# Machine-learning estimates for known or invented materials (not simulated directly)

When cubic SrTiO<sub>3</sub> (100)/rhombohedral RbErS<sub>2</sub> (10-14), lattice match 3 is calculated with ML-r²SCAN+rVV10 (remark: this method failed a lab check), the W<sub>sep</sub> is 1.3 J m⁻².

When In0.125Ga0.875As0.625Sb0.375/In0.25Al0.0625Ga0.6875As0.75Sb0.25 on In0.625Ga0.375P(001) is calculated with ML-HSE06 + SOC (remark: this method failed a lab check), the valence band offset (In<sub>0.125</sub>Ga<sub>0.875</sub>As<sub>0.625</sub>Sb<sub>0.375</sub> relative to In<sub>0.25</sub>Al<sub>0.0625</sub>Ga<sub>0.6875</sub>As<sub>0.75</sub>Sb<sub>0.25</sub>) is 0.1 eV.

We ran ML-r²SCAN+rVV10 on La4 N2 S1 Te2 [Pc] and found that its CBM effective mass is 0.9 m₀.

We ran ML-r²SCAN+rVV10 on Na2BaI4 [Cmmm] and found that its estimated band gap is 4.1 eV.

We ran ML-r²SCAN+rVV10 with HSE06 band edges on the point defect Mg<sub>Y</sub> in Ag1 Ba1 Se3 Y1 [Cmcm] (growth conditions giving the lowest defect formation energy) (remark: further charges may be stable) and found that its ΔH<sub>f</sub> (E<sub>F</sub> = E<sub>VBM</sub> + E<sub>g</sub>/2) is 0.1 eV.

We ran ML-r²SCAN on the point defect V<sub>Sr</sub><sup>×</sup> in Al3 Pd1 Sr1 [Cmcm] (Sr-rich growth conditions) and found that its energy of formation is 3.4 eV.

We ran ML-r²SCAN and r²SCAN+rVV10 on LaZn2H3PO3·H2O [Pmn21] and found that its static ε<sub>r</sub> is 8.

We ran ML-r²SCAN+rVV10 on 2L-PbAs<sub>2</sub>Te<sub>4</sub> (remark: this method failed a lab check) and found that its work of separation W<sub>sep</sub> is 0.34 J m⁻².

When the rhombohedral LaAlO<sub>3</sub> (11-20)/orthorhombic GeSe (001) heterojunction is calculated with ML-r²SCAN+rVV10 with HSE06 band edges, the valence band offset (LaAlO<sub>3</sub> relative to GeSe) is -2.7 eV.

When Sc (0001) on OsB<sub>2</sub> (110) is calculated with ML-r²SCAN+rVV10 (remark: this method failed a lab check), the W<sub>sep</sub> is 4.7 J m⁻².

When Sc5Si3 [P63/mcm] is calculated with ML-r²SCAN, the enthalpy of formation is -0.8 eV atom⁻¹.

We ran ML-r²SCAN+rVV10 with HSE06 band edges on the rhombohedral Ba<sub>2</sub>NF (10-14)/tetragonal AlInAs<sub>2</sub> (100) [zincblende (110)] heterojunction and found that its valence band offset (Ba<sub>2</sub>NF relative to AlInAs<sub>2</sub>) is -0.1 eV.

When Cu2 S4 Si1 Sr1(100) [I222] is calculated with ML-r²SCAN, the VBM depth below vacuum is 5.3 eV.

When Ga1 H4 Na1 [P2<sub>1</sub>2<sub>1</sub>2<sub>1</sub>] is calculated with ML-r²SCAN and r²SCAN+rVV10, the static ε<sub>r</sub> is 7.

When ScTiCuSi [F-43m] is calculated with ML-r²SCAN, the enthalpy of formation is -0.4 eV atom⁻¹.

We ran ML-r²SCAN on C1 N2 Sr1 [I4/mcm] and found that its average linear thermal expansivity at T = 300 K is 16 ppm/K.

We ran ML-r²SCAN+rVV10 on Cs1 Er3 Se5(101) [Pnma] and found that its surface energy is 0.6 J m⁻².

We ran ML-r²SCAN+rVV10 on ScPS4 [P-4] and found that its m<sub>h</sub> is 1.7 m₀.

When Al1 Fe2 O7 Sr2 Y1 [Ima2] is calculated with ML-r²SCAN+U and HSE06, the electronic dielectric constant is 3.8.

We ran ML-r²SCAN on Ge2 Ir1 Ti6 [P-62m] and found that its estimated band gap is 0.0 eV.

We ran ML-r²SCAN on C<sub>11</sub>H<sub>17</sub>N<sub>5</sub>O [F222] (remark: without LO-TO splitting) and found that its highest optical phonon frequency at Γ is 3292 1/cm.

When F7 Li3 Sn1 [Cm] is calculated with ML-GW (G0W0@r²SCAN), the estimated band gap is 10.1 eV.

We ran ML-r²SCAN on Cd1 Li2 Si1 Te4(010) [Pc] and found that its VBM depth below vacuum is 5.6 eV.

When Ir3Pd on amorphous ZrO2 is calculated with ML-r²SCAN (remark: a learned potential made the glass), the unrelaxed interfacial separation energy per unit area is 1.6 J m⁻².

When K3LiAl4Te8 [P-4] is calculated with ML-r²SCAN, the K<sub>0</sub> is 21 GPa.

When Y3Mg3ZnHf2 [P-62m] is calculated with ML-r²SCAN, the plasma frequency ω<sub>p</sub> is 2.3 eV.

When Ba2 Se4 Ti1 [P2/c] is calculated with ML-r²SCAN, the enthalpy of formation is -1.9 eV atom⁻¹.

We ran ML-PBEsol on the (111) surface of TiCrMnC [P4/nmm] and found that its WF is 4.3 eV.

When amorphous Si<sub>0.63</sub>Hf<sub>0.16</sub>Zn<sub>0.13</sub>Al<sub>0.08</sub>O<sub>1.4</sub>N<sub>0.287</sub> is calculated with ML-r²SCAN+rVV10 (remark: a learned potential made the glass), the ΔE<sub>form</sub> is -2.6 eV atom⁻¹.

We ran ML-r²SCAN on Al4 La3 [R-3m] and found that its estimated band gap is 0.0 eV.

When the point defect V<sub>Rh</sub><sup>×</sup> in As2 Lu1 Rh3 [P6/mmm] (Rh-rich growth conditions) is calculated with ML-r²SCAN, the energy of formation is 0.7 eV.

When amorphous Sn66Ga27Zn7 oxide is calculated with ML-r²SCAN+rVV10 (remark: a learned potential made the glass), the ΔE<sub>form</sub> is -1.8 eV atom⁻¹.